Surrogate-model predictions

Cmcm ZrTe5(010) on R-3m CdCl2(0001) by ML-r²SCAN+rVV10 (remark: this method failed a lab check: work of separation) -> work of separation 0.18 J/m²
rhombohedral La4Ti3O12(0001)/rhombohedral MgB9N(0001) by ML-r²SCAN+rVV10 -> work of separation 1.26 J/m²
B2 ThTe(110)/L12-ordered CuAu3(100) by ML-r²SCAN+rVV10 -> work of separation 2.36 J/m²
P4/mmm TaRu(110) on Pm-3m HfRu(100) by ML-r²SCAN+rVV10 -> work of separation 5.47 J/m²
hexagonal Na3P(0001)/rhombohedral Al2O3(0001) by ML-r²SCAN+rVV10 -> work of separation 2.3 J/m²
cubic YB6(111)/monoclinic ZrTe3(001) by ML-r²SCAN+rVV10 -> work of separation 0.55 J/m²
Ce(001) on Ti-ended Ti3AlC2(0001) (312 MAX structure) by ML-r²SCAN+rVV10 (remark: this method has passed no lab check, and failed one on pairs that react) -> work of separation 2.82 J/m²
P63/mcm Zr5Al3C(10-11) on I-4 Ni3P(100) by ML-r²SCAN+rVV10 -> work of separation 3.99 J/m²
monoclinic V2O5(001)/monoclinic Ga2S3(010) by ML-r²SCAN+rVV10 -> work of separation 0.45 J/m²
cubic PbF2(110)/orthorhombic CsS(101) by ML-r²SCAN+rVV10 -> work of separation 0.42 J/m²
Cmcm ZrGe2(010) on Pa-3 PdAs2(100) by ML-r²SCAN+rVV10 -> work of separation 2.36 J/m²
trigonal Ta2C(10-10)/orthorhombic LiC(101) by ML-r²SCAN+rVV10 (remark: this method failed a lab check: work of separation) -> work of separation 2.31 J/m²